A fitted model's guesses for real and hypothetical materials (not calculations).

At the ML-r2SCAN level, Sr10Mg8Al2Pt3 (P4mm) shows a Poisson's coefficient ν of 0.272. At the ML-r2SCAN+U level, SrMnSe2O8 (P-1) shows a Poisson's coefficient ν of 0.285. At the ML-r2SCAN level, SnHf2Y3 (P4/mmm) shows a Poisson's coefficient ν of 0.258. According to ML-r2SCAN, Ba5Lu8Zn4O21 (I4/m) has a Poisson's coefficient ν of 0.291. According to ML-r2SCAN, MnSbTe (P4122) has a Poisson's coefficient ν of 0.256. According to ML-r2SCAN, Dy3V16Sn3Ge3W2 (I-42m) has a Poisson's coefficient ν of 0.300. According to ML-r2SCAN, Co4NbSc (F-43m) has a Poisson's coefficient ν of 0.306. At the ML-r2SCAN level, Cr4Li3Rh (Pmmm) shows a Poisson's coefficient ν of 0.199. At the ML-r2SCAN level, Ca2ZnSi2O7 (C2/c) shows a Poisson's coefficient ν of 0.316. According to ML-r2SCAN+U, AlCoCa2S5 (P1) has a Poisson's coefficient ν of 0.284. According to ML-r2SCAN, Sc3MgCo2 (P4/mmm) has a Poisson's coefficient ν of 0.213. According to ML-r2SCAN, Au3Rh10Ag2La15 (Pm) has a Poisson's coefficient ν of 0.375. At the ML-r2SCAN level, Sc9TiIn2 (Amm2) shows a Poisson's coefficient ν of 0.256. At the ML-r2SCAN level, La2SiAg2 (C2/m) shows a Poisson's coefficient ν of 0.333. At the ML-r2SCAN level, Ca5Cu2Pt (I4/mcm) shows a Poisson's coefficient ν of 0.302. At the ML-r2SCAN level, Ti4HfC4N (R-3m) shows a Poisson's coefficient ν of 0.193. According to ML-r2SCAN, GaK7SbP (Cccm) has a Poisson's coefficient ν of 0.290. According to ML-r2SCAN, ScRu2Sb (P21) has a Poisson's coefficient ν of 0.294. At the ML-r2SCAN level, Sn3Ga2In4La6 (C2221) shows a Poisson's coefficient ν of 0.256. According to ML-r2SCAN, Ga2Ag4MnAu (P4/mmm) has a Poisson's coefficient ν of 0.410. According to ML-r2SCAN+rVV10, SnH5C2PS3 (P21) has a Poisson's coefficient ν of 0.257. According to ML-r2SCAN, AcN (actinium mononitride) (Fm-3m) has a Poisson's coefficient ν of 0.262. At the ML-r2SCAN level, SnCu5 (Cmmm) shows a Poisson's coefficient ν of 0.367. At the ML-r2SCAN+rVV10 level, U2Ac9K7Ge5Te17 (P-1) shows a Poisson's coefficient ν of 0.259. According to ML-r2SCAN, In3CuZn2 (Cmmm) has a Poisson's coefficient ν of 0.360. According to ML-r2SCAN, PrCo3GeC2 (R3m) has a Poisson's coefficient ν of 0.301. According to ML-r2SCAN, Ta2K2O7 (Cmcm) has a Poisson's coefficient ν of 0.295. According to ML-r2SCAN, Ga4BaSb2O12 (I4/m) has a Poisson's coefficient ν of 0.350. At the ML-r2SCAN level, Rh2NbY3 (Pmmm) shows a Poisson's coefficient ν of 0.332. According to ML-r2SCAN+rVV10, Ca7NaSb2Ir2 (I4/mmm) has a Poisson's coefficient ν of 0.265. According to ML-r2SCAN+rVV10, Ga4SnSb4Se (R3m) has a Poisson's coefficient ν of 0.249. According to ML-r2SCAN, RhMn2Y3Si3 (Amm2) has a Poisson's coefficient ν of 0.226.